Approximate values: calculated results with some random noise added.

For monolayer PtTe$_{2}$ stacked on monolayer HfS$_{2}$ (remark: unreliable, as it has next to no gap; this method failed a lab check: barrier for holes), the hole barrier from the bottom layer into the top layer expected from approximate r2SCAN+rVV10 with HSE06 band edges is -2.04 eV.
Our approximate r2SCAN meta-GGA estimate of the binding energy (Ge$_\text{Si}$′′ + P$_\text{Si}$′′′ -> (Ge$_\text{Si}$-P$_\text{Si}$)′′′′′, isolated defects minus complex) for Ge$_\text{Si}$–P$_\text{Si}$ in beta-Si$_{3}$N$_{4}$ (P6$_{3}$/m, #176) (remark: Ge_Si–P_Si(-5) has rearranged away from the named sites; some electrons of Ge_Si–P_Si(-5) may be the host's own; Ge_Si–P_Si(-5) may not be converged; some electrons of P_Si(-3) may be the host's own) is about -1.6 eV.
For the In(101)–monolayer α-In$_{2}$Se$_{3}$ (octahedral In down) interface (remark: this method failed a lab check: a barrier's change between two contacts, against spectra), approximate r2SCAN+rVV10 with HSE06 band edges gives the Φ$_{Bp}$ as 1.95 eV.
Approximate r2SCAN meta-GGA segregation energy relative to bulk germanium for GaAs on Ge(110) with Tl incorporated on Ge sites at the interface (1.46×10¹⁴ cm⁻²): -0.15 eV.
For the metastable (-2/-3) thermodynamic transition level below the conduction band edge of F$_\text{O}$–Vac$_\text{O}$ in monoclinic ordered Hf$_{0.5}$Zr$_{0.5}$O$_{2}$ (Pc, #7, atomically ordered alloy), approximate HSE06 hybrid DFT yields 0.4 eV.
With approximate r2SCAN meta-GGA, the segregation energy per defect for a Σ11(113) grain boundary in cobalt with sulfur replacing the host atom at the most spacious site is -0.3 eV.
Approximate r2SCAN meta-GGA | vacancy-assisted diffusion of substitutional Mo on Ti sites in hexagonal Ti (P6$_{3}$/mmc, #194, hcp) | solute-vacancy binding energy (positive = attractive) | about 0.1 eV
Q: What is the approximate r2SCAN+rVV10 with HSE06 band edges electron barrier from the bottom layer into the top layer for Mo0.5W0.5S2 on GeSe? A: about -0.39 eV.
For GaP on Si(001) with S incorporated on Si sites at the interface (0.84×10¹⁴ cm⁻²), the approximate r2SCAN meta-GGA segregation energy relative to bulk silicon is -0.25 eV.
Entry for Mg$_\text{B}$–Si$_\text{B}$ in h-BN (P6$_{3}$/mmc, #194) (remark: the host may rearrange around Mg_B–Si_B(-1)): approximate HSE06 hybrid DFT acceptor ionization energy (0/-1) = 3.78 eV.
The unrelaxed W$_{sep}$ obtained with approximate r2SCAN+rVV10 for the TaSe$_{2}$–monolayer WS$_{2}$ interface is 0.30 J m⁻².
The approximate PBE0 functional places the binding energy (C$_\text{Al}^{•}$ + La$_\text{Al}^{×}$ -> (C$_\text{Al}$-La$_\text{Al}$)$^{•}$, isolated defects minus complex) for C$_\text{Al}$–La$_\text{Al}$ in α-Al$_{2}$O$_{3}$ at 0.94 eV.
The hole barrier from the bottom layer into the top layer obtained with approximate r2SCAN+rVV10 with HSE06 band edges for monolayer WSeS stacked on monolayer PtSTe (remark: this method failed a lab check: barrier for holes) is about 0.4 eV.
